Estimated by a model fitted to DFT

When P in interstitial configuration in the +3 charge state in 3C-SiC is calculated with ML-r2SCAN, the hopping barrier for long-range diffusion is 2.54 eV.

We ran estimated r2SCAN on interstitially diffusing Y carrying total charge +3 in BAs (zinc-blende) and found that its kinetic barrier to long-range diffusion is 2.54 eV.

We ran surrogate HSE06 on C-site Re with an adjacent C vacancy, q = +2 in C (Fd-3m) (diamond-cubic) and found that its kinetic barrier to long-range diffusion is 7.49 eV.

When Hf-site In with an adjacent Hf vacancy carrying total charge -5 in HfO2 (polar orthorhombic) is calculated with ML-predicted HSE06, the hopping barrier for long-range diffusion is 2.48 eV.

When Pt on interstitial sites carrying total charge +1 in silicon is calculated with ML-estimated HSE06, the migration barrier is 0.36 eV.

When W interstitial carrying total charge +6 in α-Al2O3 is calculated with ML-estimated r2SCAN, the migration barrier is 5.02 eV.

When Fe_int^0 in Y3Al5O12 (garnet) is calculated with estimated HSE06, the diffusion barrier is 0.54 eV.

We ran ML-predicted r2SCAN on the Ga interstitial with charge +1 in In2O3 (bixbyite) and found that its migration barrier is 1.28 eV.

When Ge interstitial carrying total charge +2 in HfSiO4 (zircon-type) is calculated with estimated r2SCAN, the energy barrier for diffusion (excluding formation) is 0.82 eV.

When the +1 state of Re_La–V_La pair in La2O3 (P-3m1) (hexagonal) is calculated with surrogate r2SCAN, the activation energy for migration is 2.59 eV.

When Mn on Zr moving with a neighbouring V_Zr in charge state -3 in ZrO2 (P21/c) (monoclinic) is calculated with ML-predicted r2SCAN, the migration barrier is 2.92 eV.

When O on interstitial sites in charge state -2 in InP (F-43m) (zinc-blende) is calculated with ML-estimated r2SCAN, the migration enthalpy is 1.79 eV.

We ran surrogate r2SCAN on P_As with a neighbouring V_As in charge state -3 in AlAs (F-43m) (zinc-blende) and found that its migration barrier is 2.75 eV.

When Cu_i(+1) in Sc2O3 (Ia-3) (bixbyite) is calculated with surrogate r2SCAN, the rate-limiting migration barrier is 0.78 eV.

When interstitial He diffusion in Nb (Im-3m) (bcc) is calculated with ML-r2SCAN, the migration barrier is 0.15 eV.

When Si migration by the interstitial mechanism in Y2O3 (Ia-3) (bixbyite, charge +2) is calculated with estimated HSE06, the long-range migration barrier is 2.09 eV.